{"compound": "Tl3Co/HfO2 interface, with 4.5 O/nm² at the interface", "method": "ML-r2SCAN", "remark": "a learned potential made the glass", "unrelaxed W_sep [J m⁻²]": 1.92}
{"compound": "RbCuS3", "space_group": "C2/c", "method": "ML-HSE06", "ΔEf [eV/atom]": -0.52}
{"compound": "monolayer antimonene on Ca2N", "method": "ML-r²SCAN+rVV10", "unrelaxed work of adhesion [J m⁻²]": 1.77}
{"compound": "Y5Mn2Sb4P2", "space_group": "I4/m", "method": "ML-r2SCAN", "plasma frequency [eV]": 1.64}
{"compound": "Ni2CrGeO6", "space_group": "R3", "method": "ML-r²SCAN+U", "plasma frequency [eV]": 0.85}
{"compound": "PbZr0.25Hf0.75O3/Ba0.5Sr0.5Zr0.25Hf0.75O3, pseudomorphic on SrSn0.5Ti0.5O3(001)", "method": "an ML model of a dielectric-dependent hybrid + SOC", "remark": "this method failed a lab check", "Ec(Ba0.5Sr0.5Zr0.25Hf0.75O3) - Ec(PbZr0.25Hf0.75O3) [eV]": 1.39}
{"compound": "BaCaO2", "space_group": "Pnma", "system": "phosphorus atom occupying an oxygen lattice site", "method": "ML-r²SCAN with HSE06 band edges", "remark": "further charges may be stable", "charge-state transition level (0/−) referenced to the VBM [eV]": 2.32}
{"compound": "Nd2Cu2O5", "space_group": "Pbam", "method": "ML-PBEsol+U", "static dielectric constant κ": 24.6}
{"compound": "IrPdGe2", "space_group": "P21/m", "system": "(011) surface", "method": "ML-r²SCAN+rVV10", "surface formation energy [J m⁻²]": 1.64}
{"compound": "InGaAs (In fraction 0.6875)/HgMgSe (Hg fraction 0.625), pseudomorphic on InP(001)", "method": "ML-HSE06 + SOC", "remark": "this method failed a lab check", "Ev(In0.6875Ga0.3125As) - Ev(Hg0.625Mg0.375Se) [eV]": 0.56}
{"compound": "ScW3O9", "space_group": "P2_1/m", "system": "(102)-oriented surface", "method": "ML-r2SCAN", "surface formation energy [J m⁻²]": 1.03}
{"compound": "LaTiGaSe2O8", "space_group": "P3", "method": "ML-r²SCAN+U", "K0 [GPa]": 65}
{"compound": "Na2LaPuS4", "space_group": "P2/m", "system": "manganese atom occupying a lanthanum lattice site", "method": "ML-HSE06", "remark": "further charges may be stable", "charge-state transition level (+/0) referenced to the VBM [eV]": 0.15}
{"compound": "Rb2CaO2", "space_group": "I4/mmm", "method": "ML-r²SCAN+U and HSE06", "static dielectric constant κ": 9.9}
{"compound": "rhombohedral CaMgC2O6 (10-14)/spinel ZnAl2S4 (111) heterojunction", "method": "ML-r²SCAN+rVV10 with HSE06 band edges", "Ev(CaMgC2O6) - Ev(ZnAl2S4) [eV]": -2.78}
{"compound": "CoMnMoO6", "space_group": "C2/c", "system": "300 K", "method": "ML-r²SCAN+U", "κL (isotopically pure) [W/(m K)]": 6.5}
{"compound": "TiSe2/1L-InSe junction", "method": "ML-r²SCAN+rVV10 with HSE06 band edges", "remark": "this method failed a lab check", "n-type barrier height [eV]": 1.34}
{"compound": "Rb6Mg2MnPb2F18", "space_group": "F-43m", "method": "ML-r2SCAN", "estimated E_gap [eV]": 3.61}
{"compound": "RuSb/GaN (000-1) Schottky junction", "method": "ML-r2SCAN", "interface energy [J m⁻²]": 1.69}
{"compound": "β-Al1.25In0.5Ga0.25O3/β-In0.25Ga1.75O3 on β-Al0.25In0.5Ga1.25O3(−201)", "method": "an ML model of a dielectric-dependent hybrid + SOC", "remark": "this method failed a lab check", "Ec(β-In0.25Ga1.75O3) - Ec(β-Al1.25In0.5Ga0.25O3) [eV]": -0.71}
{"compound": "non-crystalline tin-arsenic-tellurium-selenium (20 at.% Sn, 18 at.% As, 7 at.% Te and 55 at.% Se)", "method": "ML-r²SCAN+rVV10", "remark": "a learned potential made the glass", "ΔE_form [eV/atom]": -0.16}
{"compound": "HfCr6In4", "space_group": "P6_3/mmc", "method": "ML-r²SCAN+rVV10", "ΔEf [eV/atom]": 0.08}
{"compound": "AlI3", "space_group": "P2_1/c", "method": "ML-r²SCAN+rVV10", "remark": "without LO-TO splitting", "highest optical phonon frequency at Γ [1/cm]": 388}
{"compound": "Sr2ZnSbN", "space_group": "P2_1/m", "method": "ML-r²SCAN+rVV10", "estimated E_gap [eV]": 0.70}
{"compound": "AgCuRuO4", "space_group": "Imma", "method": "ML-r2SCAN", "ΔEf [eV/atom]": -0.77}
{"compound": "H5ReO6", "space_group": "C2/m", "method": "ML-r2SCAN", "hole effective mass mp* [m₀]": 7.8}
{"compound": "Ba(ClO3)2", "space_group": "Pmm2", "method": "ML-r2SCAN", "G [GPa]": 14.1}
{"compound": "Mo3Ca/ZrO2 interface", "method": "ML-r2SCAN", "remark": "a learned potential made the glass", "unrelaxed W_sep [J m⁻²]": 2.91}
{"compound": "La6Co2Ge", "space_group": "Immm", "method": "ML-r2SCAN", "ΔEf [eV/atom]": -0.20}
{"compound": "non-crystalline scandium-hafnium-nitrogen (73 at.% Sc, 11 at.% Hf and 16 at.% N)", "method": "ML-r2SCAN", "remark": "a learned potential made the glass", "mass density [g/cm3]": 4.39}
{"compound": "ZrTi7Ga5Ni5W2", "space_group": "Imm2", "method": "ML-r2SCAN", "G [GPa]": 82}
{"compound": "chalcopyrite Ga2SbAs", "method": "ML-r2SCAN", "K0 [GPa]": 62}